Rough figures, taken from calculations and perturbed at random

SnO (P4/nmm), K migration by the interstitial mechanism, tetragonal, charge +1 by approximate r2SCAN meta-GGA -> migration energy in the (0 0 1) plane 0.64 eV
zinc-blende InP, interstitial K diffusion, charge state +1 by approximate HSE06 hybrid DFT -> migration barrier for 3D percolation 0.85 eV
diamond-cubic Ge, interstitial Ta diffusion, charge state +1, unpaired electrons: 2 by approximate HSE06 hybrid DFT -> migration barrier for 3D percolation 1.29 eV
corundum Al2O3, interstitial vanadium diffusion, charge state +2, unpaired electrons: 3 by approximate r2SCAN meta-GGA -> barrier to migration in the [0 0 1] direction 3.5 eV
zinc-blende AlAs, migration of the Ge_Al–V_Al pair, charge state -2 by approximate r2SCAN meta-GGA -> migration barrier for 3D percolation 1.9 eV
zinc-blende ZnS, migration of the Se_S–V_S pair, charge state 0 by approximate HSE06 hybrid DFT (remark: The r2SCAN search in 64 sites also met a path whose top is at only about 2.9 eV; The lowest form's or the saddle's largest moves, in the smaller cell and then in HSE06, add up to over 0.8 Å, so HSE06's value is less sure) -> migration barrier for 3D percolation 3.44 eV
Ga2O3 (C2/m), Pt migration by the interstitial mechanism, β-phase, charge 0 by approximate r2SCAN meta-GGA -> barrier to migration in the [0 1 0] direction 0.87 eV
diamond-cubic C, interstitial Ag diffusion, charge state +1 by approximate r2SCAN meta-GGA -> migration barrier for 3D percolation 4.01 eV
Y3Al5O12 (Ia-3d), Mo migration by the interstitial mechanism, garnet, charge +3, unpaired electrons: 3 by approximate r2SCAN meta-GGA -> migration barrier for 3D percolation 1.7 eV
diamond-cubic Si, interstitial Ni diffusion, charge state 0 by approximate HSE06 hybrid DFT -> migration barrier for 3D percolation 0.42 eV
Rh (Fm-3m), Mo migration by the vacancy mechanism, fcc, on Rh's site, paired with a vacancy of Rh by approximate r2SCAN meta-GGA -> migration barrier for 3D percolation 1.98 eV
zinc-blende GaAs, interstitial Sb diffusion, charge state +1 by approximate HSE06 hybrid DFT -> migration barrier for 3D percolation 1.11 eV
ZnSe (F-43m), Na migration by the vacancy mechanism, zinc-blende, on Zn's site, paired with a vacancy of Zn, charge -3 by approximate r2SCAN meta-GGA (remark: The guest and the vacancy have formal charges of one sign, so they may repel, and be kept together only by the definition; In r2SCAN a form with the empty site further from the guest, or the host further rearranged, lies up to 0.2 eV below the lowest compact form; The r2SCAN search in 128 sites also met a path whose top is at only about 1.0 eV) -> migration barrier for 3D percolation 1.49 eV
GaSb (F-43m), Mg migration by the vacancy mechanism, zinc-blende, on Ga's site, paired with a vacancy of Ga, charge -4 by approximate HSE06 hybrid DFT (remark: The guest and the vacancy have formal charges of one sign, so they may repel, and be kept together only by the definition; In r2SCAN a form with the empty site further from the guest, or the host further rearranged, lies up to 0.1 eV below the lowest compact form; The r2SCAN search in 128 sites also met a path whose top is at only about 1.6 eV) -> migration barrier for 3D percolation 1.64 eV
bixbyite Y2O3, migration of the Sc_Y–V_Y pair, charge state -3 by approximate r2SCAN meta-GGA -> migration barrier for 3D percolation 2.46 eV
monoclinic HfO2, migration of the Sn_Hf–V_Hf pair, charge state -4 by approximate HSE06 hybrid DFT -> barrier to migration in the [0 0 1] direction 2.68 eV
bixbyite In2O3, interstitial W diffusion, charge state +4 by approximate HSE06 hybrid DFT (remark: In r2SCAN a form with the displaced host atom further from the guest, or the host further rearranged, lies up to 1.2 eV below the lowest compact form; If the spin changes on the way, to 2 unpaired electrons, the barrier in r2SCAN could be as low as 1.58 eV; If the spin changes on the way, to 2 unpaired electrons, the barrier in HSE06 could be as low as 1.50 eV) -> migration barrier for 3D percolation 1.64 eV
rhombohedral YOF, interstitial C diffusion, charge state -2 by approximate r2SCAN meta-GGA (remark: At the highest saddle the closed shell isn't the lowest electronic state) -> migration energy in the (0 0 1) plane 2.7 eV
orthorhombic YF3, interstitial Sb diffusion, charge state +3 by approximate r2SCAN meta-GGA -> barrier to migration in the [0 1 0] direction 1.28 eV
fcc Cu, migration of the Zr_Cu–V_Cu pair by approximate r2SCAN meta-GGA -> migration barrier for 3D percolation 1.05 eV
Mo (Im-3m), In migration by the vacancy mechanism, bcc, on Mo's site, paired with a vacancy of Mo by approximate r2SCAN meta-GGA -> migration barrier for 3D percolation 1.68 eV
TaN (P-6m2), Cr migration by the vacancy mechanism, WC-type, on Ta's site, paired with a vacancy of Ta by approximate r2SCAN meta-GGA -> migration energy in the (0 0 1) plane 2.66 eV
CaF2 (Fm-3m), Al migration by the interstitial mechanism, fluorite-type, charge +1 by approximate r2SCAN meta-GGA -> migration barrier for 3D percolation 1.2 eV
α-quartz GeO2, interstitial Br diffusion, charge state +1 by approximate HSE06 hybrid DFT -> barrier to migration in the [0 0 1] direction 1.96 eV
wurtzite BeO, interstitial Ni diffusion, charge state +2, unpaired electrons: 2 by approximate r2SCAN meta-GGA -> migration energy in the (0 0 1) plane 0.88 eV
wurtzite GaN, migration of the Si_Ga–V_Ga pair, charge state -2 by approximate r2SCAN meta-GGA -> migration energy in the (0 0 1) plane 4.1 eV
fcc Au, migration of the Re_Au–V_Au pair by approximate r2SCAN meta-GGA -> migration barrier for 3D percolation 1.22 eV
wurtzite AlN, interstitial Hf diffusion, charge state +4 by approximate HSE06 hybrid DFT (remark: In r2SCAN a form with the displaced host atom further from the guest, or the host further rearranged, lies up to 0.6 eV below the lowest compact form) -> migration energy in the (0 0 1) plane 2.22 eV
zinc-blende CdTe, interstitial K diffusion, charge state +1 by approximate r2SCAN meta-GGA -> migration barrier for 3D percolation 0.52 eV
TiO2 (I41/amd), S migration by the interstitial mechanism, anatase, charge +2 by approximate HSE06 hybrid DFT -> migration barrier for 3D percolation 1.57 eV
monoclinic ZrO2, interstitial Ca diffusion, charge state +2 by approximate r2SCAN meta-GGA -> migration energy in the (-1 0 2) plane 2.54 eV
zinc-blende BN, interstitial Hf diffusion, charge state +4 by approximate r2SCAN meta-GGA -> migration barrier for 3D percolation 4.36 eV